The (001) face of FeTi2O4 in C2/m, No. 12 was studied in ML-DFT (r2SCAN), where its work function equals 3.7 eV.
Within ML-hybrid DFT (HSE06), a Se vacancy in HgGa4As4Se in R3m, No. 160 (remark: further charges may be stable) is found to have a transition level above valence band (0/-1) of 0.8 eV.
Within ML-r2SCAN+D3, Si22Se78 glass (remark: a learned potential made the glass) is found to have a formation energy of -0.2 eV/atom.
BaSr16ZnAs6N6 in I222, No. 23 was studied in ML-hybrid DFT (HSE06), where its predicted band gap equals 1.5 eV.
Within ML-r2SCAN+rVV10 with HSE06 band edges, Ia-3 Dy2O3(110) on Pbca HfO2(010) (remark: 4f levels left out) is found to have a valence offset (film less substrate) of 0.3 eV.
Na3NbFeMo3F24 in R3m, No. 160 was studied in ML-r2SCAN+U, where its hole mass equals 28 m_e.
The (331) face of Zr3Ta3Ag3Pd6W in Fm-3m, No. 225 was studied in ML-RPBE, where its adsorption energy of N by RPBE equals -2.1 eV.
Within ML-DFT (r2SCAN), Sc2TiS5 in C2/m, No. 12 is found to have an electronic permittivity of 9.
Within ML-DFT (r2SCAN), a crystalline Ti3Lu/a-HfO2 gate stack (remark: a learned potential made the glass) is found to have a unrelaxed work of separation of 4.5 J/m².
Within ML-r2SCAN+rVV10, 2L-TaTe4I (remark: this method failed a lab check) is found to have a work of separation of 0.29 J/m².
Within ML-DFT (r2SCAN), CdBeSe2 in Pmc2_1, No. 26 (remark: without LO-TO splitting) is found to have a highest zone-center phonon frequency of 508 cm⁻¹.
C12H24AsNaO6 in R-3, No. 148 was studied in ML-r2SCAN+rVV10 (remark: without LO-TO splitting), where its highest zone-center phonon frequency equals 3242 cm⁻¹.